Surrogate-model predictions

{"compound": "Ca (111) deposited on MoB (110)", "method": "ML-predicted r²SCAN+rVV10", "remark": "this method has passed no lab check, and failed one on pairs that react", "work of separation W_sep [J/m2]": 2.46}
{"compound": "AuSn (10-10)/TiO2 (100) [P4_2/mnm] interface", "method": "ML-predicted r²SCAN+rVV10", "remark": "this method failed a lab check: work of separation", "work of separation W_sep [J/m2]": 0.49}
{"compound": "P63/mmc Ru2B3(10-10) on R-3m PdCoO2(01-12)", "method": "ML-predicted r²SCAN+rVV10", "work of separation W_sep [J/m2]": 3.4}
{"compound": "KHoS2 (10-14)/ZnF2 (101) interface", "method": "ML-predicted r²SCAN+rVV10", "work of separation W_sep [J/m2]": 0.75}
{"compound": "PbTe (100)/tetragonal BaTiO3 (100) interface", "method": "ML-predicted r²SCAN+rVV10", "work of separation W_sep [J/m2]": 0.55}
{"compound": "P-3m1 Ag2F(01-11) on I41md NbP(103)", "method": "ML-predicted r²SCAN+rVV10", "work of separation W_sep [J/m2]": 1.45}
{"compound": "Ru (10-10)/Ti2GaN (10-10) interface", "method": "ML-predicted r²SCAN+rVV10", "work of separation W_sep [J/m2]": 3.05}
{"compound": "TaAs (001)/Ta2C (0001) interface", "method": "ML-predicted r²SCAN+rVV10", "work of separation W_sep [J/m2]": 4.59}